Machine-learning estimates, not calculations

## lanthanum oxybromide (001) [P4/nmm] with a gold(110) [Fm-3m] overlayer
ML-estimated r2SCAN+rVV10 results
remark: this method failed a lab check: work of separation
work of separation: 0.5 J m-2

## AgLaOS(001) [P4/nmm] with an yttrium nitride (100) [Fm-3m] overlayer
ML-estimated r2SCAN+rVV10 results
work of separation: 1.5 J m-2

## Cmcm ZrSi(010) on Pm-3m Sc3InN(110)
ML-estimated r2SCAN+rVV10 results
work of separation: 1.9 J m-2

## rhodium(111)/litharge-type tin monoxide (001) stack
ML-estimated r2SCAN+rVV10 results
remark: this method failed a lab check: a work of adhesion's change between two substrates
work of separation: 2.1 J m-2

## Fddd SrN6(011) on I4/mmm XeF2(101)
ML-estimated r2SCAN+rVV10 results
work of separation: 0.3 J m-2

## Fm-3m Al(111) on I4/mcm Nb5Ge3(110)
ML-estimated r2SCAN+rVV10 results
work of separation: 3.3 J m-2

## platinum diphosphide (100) [Pa-3] with an alumina(100) [C2/m] overlayer
ML-estimated r2SCAN+rVV10 results
work of separation: 0.4 J m-2

## Cmcm ZrSi2(001) on Fm-3m Ag(110)
ML-estimated r2SCAN+rVV10 results
work of separation: 2 J m-2

## tantalum hemicarbide (01-11) [P-3m1] with a B13C2(01-15) [R-3m] overlayer
ML-estimated r2SCAN+rVV10 results
work of separation: 3.9 J m-2

## Cu6Sn5(001) [C2/c] with a ScRh3(100) [Pm-3m] overlayer
ML-estimated r2SCAN+rVV10 results
work of separation: 3.6 J m-2

## platinum(001)/N-terminated ε-Fe2N-type ditantalum nitride (−12−11) stack
ML-estimated r2SCAN+rVV10 results
remark: this method has passed no lab check, and failed one on pairs that react
work of separation: 4.5 J m-2

## vanadium aluminum carbide (0001) [P6_3/mmc] with a titanium diselenide (0001) [P-3m1] overlayer
ML-estimated r2SCAN+rVV10 results
work of separation: 2.4 J m-2

## dihafnium silicide (101) [I4/mcm] with a titanium silicon carbide (0001) [P6_3/mmc] overlayer
ML-estimated r2SCAN+rVV10 results
work of separation: 3.7 J m-2

## VTc(100) [Pm-3m] with a Ta2AlC(0001) [P6_3/mmc] overlayer
ML-estimated r2SCAN+rVV10 results
work of separation: 5.7 J m-2

## Pca21 HfO2(210) on R-3m LiCoO2(0001)
ML-estimated r2SCAN+rVV10 results
work of separation: 2 J m-2

## Fm-3m Co2MnGa(100) on Pm-3m NbIr3(111)
ML-estimated r2SCAN+rVV10 results
work of separation: 5.4 J m-2

## P-3m1 ZrSe2(0001) on P63/mmc MoS2(0001)
ML-estimated r2SCAN+rVV10 results
work of separation: 0.3 J m-2

## tungsten disilicide (110) [I4/mmm] with a Ti3O(10-10) [P-31c] overlayer
ML-estimated r2SCAN+rVV10 results
work of separation: 3.7 J m-2

## Sb2TeSe2(0001) [R3m] with a scandium monosilicide (010) [Cmcm] overlayer
ML-estimated r2SCAN+rVV10 results
remark: this method failed a lab check: work of separation
work of separation: 1 J m-2

## TaIr3(111) [Pm-3m] with a copper diselenide (010) [Pnnm] overlayer
ML-estimated r2SCAN+rVV10 results
work of separation: 2.3 J m-2

## beryllium sulfide (110) [F-43m] with a BaMg2Bi2(0001) [P-3m1] overlayer
ML-estimated r2SCAN+rVV10 results
work of separation: 0.4 J m-2

## Pm-3m LuPd(100) on P6/mmm ZrB2(10-11)
ML-estimated r2SCAN+rVV10 results
work of separation: 3 J m-2

## indium disilicate (110) [C2/m] with a beryllium(0001) [P6_3/mmc] overlayer
ML-estimated r2SCAN+rVV10 results
remark: this method failed a lab check: work of separation
work of separation: 1.4 J m-2

## R-3m PtTe(0001) on Pnma SnS(100)
ML-estimated r2SCAN+rVV10 results
remark: this method failed a lab check: work of separation
work of separation: 0.4 J m-2

## platinum silicide (011) [Pnma] with a ruthenium aluminide (111) [Pm-3m] overlayer
ML-estimated r2SCAN+rVV10 results
work of separation: 4.8 J m-2

## tricalcium tungstate (001) [P2_1/c] with a gallium arsenide (100) [F-43m] overlayer
ML-estimated r2SCAN+rVV10 results
work of separation: 1.5 J m-2

## Ba2OTe(001) [P4/nmm] with a lithium(110) [Im-3m] overlayer
ML-estimated r2SCAN+rVV10 results
remark: this method failed a lab check: work of separation
work of separation: 0.4 J m-2

## ScNiSb(100) [F-43m] with a CuAl(001) [C2/m] overlayer
ML-estimated r2SCAN+rVV10 results
remark: this method failed a lab check: work of separation
work of separation: 2.6 J m-2

## magnesium(0001)/silicon nitride (10−10) (α-silicon nitride type) stack
ML-estimated r2SCAN+rVV10 results
remark: this method failed its lab check
work of separation: 2.2 J m-2

## zirconium digermanide (010) [Cmcm] with a PdCoO2(01-15) [R-3m] overlayer
ML-estimated r2SCAN+rVV10 results
work of separation: 3.5 J m-2

## Fm-3m TiC(100) on I4/mcm V5Si3(100)
ML-estimated r2SCAN+rVV10 results
work of separation: 3.5 J m-2

## zirconium monotelluride (11-20) [P-6m2] with a LuPd(110) [Pm-3m] overlayer
ML-estimated r2SCAN+rVV10 results
work of separation: 1.8 J m-2